Machine-learning estimates, not calculations

When Fe_i, q = 0 in Y3Al5O12 in Ia-3d (garnet) is calculated with surrogate r2SCAN, the migration barrier is 0.59 eV.